## La2Ti2SiO9 (C2/m), (010) facet, from the bulk band edges
ML-r2SCAN results
ionization potential (IP): 6.9 eV

## amorphous Mg0.81Zr0.14Si0.05O0.752N0.292
ML-r2SCAN with HSE06's shift results
remark: a learned potential made the glass; this method failed a lab check
estimated Tauc gap energy ET: 3.6 eV

## monolayer PdSe2/TiTe2 interface
ML-r2SCAN+rVV10 results
Wad (unrelaxed): 0.3 J/m2

## BaLi2ZrS4 (I222)
ML-r2SCAN results
valence-band hole effective mass: 1.0 m₀

## LuAlO3 (Pnma)
ML-HSE06 results
high-frequency relative permittivity: 3.7

## Co2Ni(SeO4)2·6H2O (P21/c)
ML-r2SCAN+U results
valence-band hole effective mass: 18 m₀

## SbPO4 bilayer
ML-r2SCAN+rVV10 results
remark: this method failed a lab check
separation work: 0.38 J/m2

## Ca2NI (C2/m)
ML-r2SCAN results
static dielectric constant ε0: 13

## amorphous (TiO2)0.833(SiO2)0.125(Lu2O3)0.042
ML-r2SCAN results
remark: a learned potential made the glass
static dielectric constant: 23

## Rh2MnGa (Fm-3m)
ML-r2SCAN results
K0: 201 GPa

## Sn(100) on WO3(010) (monoclinic tungsten trioxide structure)
ML-r2SCAN+rVV10 with HSE06 band edges results
φBn: 0.0 eV

## Ba on top of InAlP2(001)
ML-r2SCAN results
interfacial energy γ: -1.9 J/m2

## TiFe2NiGeO8 (P-4m2), (112) facet, from the bulk band edges
ML-HSE06 results
ionization potential (IP): 7.7 eV

## Ba4In2Te2Se5 (P4/mbm), In-site Si, at the chemical potential limit most favorable to the defect
ML-r2SCAN+rVV10 with HSE06 band edges results
remark: further charges may be stable
defect formation energy with EF halfway between the VBM and CBM: 0.4 eV

## Sn7Bi2Pd11 (R3m), (10-14) facet
ML-r2SCAN results
surface formation energy: 0.9 J/m2

## Ca2FeAlPO3 (P4/nmm)
ML-r2SCAN+U and HSE06 results
static dielectric constant ε0: 18

## EuZnCd (Pnma), (001) facet
ML-r2SCAN results
surface formation energy: 0.9 J/m2

## MgTi6Ru7 (R-3)
ML-r2SCAN results
formation enthalpy: -0.7 eV/atom

## NaCr4W18Bi4 (P4/mmm)
ML-r2SCAN results
K0: 108 GPa

## V2Co2Ir (P4/mbm)
ML-r2SCAN results
unscreened plasma frequency: 2.9 eV

## ZrMn32Nb7AlFe7 (R3m)
ML-r2SCAN results
K0: 97 GPa

## Tm2Ti3Fe5Pd30 (R-3), (21-34) facet
ML-r2SCAN results
surface formation energy: 1.8 J/m2

## β-NpBr3
ML-r2SCAN+rVV10 results
estimated VBM–CBM gap: 1.6 eV

## Pd5Cd (C2/m)
ML-r2SCAN results
formation enthalpy: -0.2 eV/atom